ML-DFT (r2SCAN) predicts that ErGaSi2 in No. 63 has a Debye temp. (from avg. phonon frequency) of 376 K.
ML-r2SCAN+U gives Ca2Mn3O8 in C2/m a Debye temp. (from avg. phonon frequency) of 769 K.
ML-DFT (r2SCAN) predicts that Zr20Mn3In5Pb2S40 in No. 99 has a Debye temp. (from avg. phonon frequency) of 383 K.
ML-DFT (r2SCAN) gives CaIn2CuO5 in No. 43 a Debye temp. (from avg. phonon frequency) of 597 K.
ML-r2SCAN+U gives Fe2S3 in No. 33 a Debye temp. (from avg. phonon frequency) of 458 K.
ML-r2SCAN+U gives LiCrB2O4(OH)2 in No. 15 a Debye temp. (from avg. phonon frequency) of 1474 K.
ML-r2SCAN+rVV10 predicts that MgIn4Te7 in P-3m1 has a Debye temp. (from avg. phonon frequency) of 195 K.
ML-DFT (r2SCAN) predicts that Y2SiO5 in No. 141 has a Debye temp. (from avg. phonon frequency) of 784 K.
ML-r2SCAN+U predicts that MgNiP2O7 in No. 14 has a Debye temp. (from avg. phonon frequency) of 972 K.
ML-r2SCAN+U predicts that ordered Na0.5Li0.5MgSi2O6 in No. 12 has a Debye temp. (from avg. phonon frequency) of 933 K.
ML-DFT (r2SCAN) predicts that BaSr2CaMg2Zn6Si6 in P-4m2 has a Debye temp. (from avg. phonon frequency) of 337 K.
ML-DFT (r2SCAN) gives Sr24Mo7WN32 in Pmn21 a Debye temp. (from avg. phonon frequency) of 582 K.
ML-DFT (r2SCAN) predicts that GaAlS3 in No. 159 has a Debye temp. (from avg. phonon frequency) of 488 K.
ML-DFT (r2SCAN) predicts that MgMoO4 in No. 13 has a Debye temp. (from avg. phonon frequency) of 779 K.
ML-r2SCAN+U predicts that SrNiP2S7 in Fdd2 has a Debye temp. (from avg. phonon frequency) of 491 K.
ML-r2SCAN+rVV10 gives CuSnGeSb2Pd in No. 156 a Debye temp. (from avg. phonon frequency) of 227 K.
ML-r2SCAN+U predicts that ordered SrTi0.5Zr0.5O3 in No. 12 has a Debye temp. (from avg. phonon frequency) of 587 K.
ML-r2SCAN+U gives Ba2ScWO6 in No. 12 a Debye temp. (from avg. phonon frequency) of 569 K.
ML-DFT (r2SCAN) gives Si8H4C4O3 in No. 4 a Debye temp. (from avg. phonon frequency) of 1355 K.
ML-DFT (r2SCAN) predicts that RaPtSnO6 in No. 163 has a Debye temp. (from avg. phonon frequency) of 636 K.
ML-DFT (r2SCAN) predicts that Sr2Na(PO4)2 in No. 12 has a Debye temp. (from avg. phonon frequency) of 807 K.
ML-r2SCAN+rVV10 gives In12Ag4As8Se7O in No. 115 a Debye temp. (from avg. phonon frequency) of 272 K.
ML-DFT (r2SCAN) predicts that Pt4GeP8 in No. 88 has a Debye temp. (from avg. phonon frequency) of 519 K.
ML-r2SCAN+rVV10 gives AgCd2GaO2S2 in No. 8 a Debye temp. (from avg. phonon frequency) of 441 K.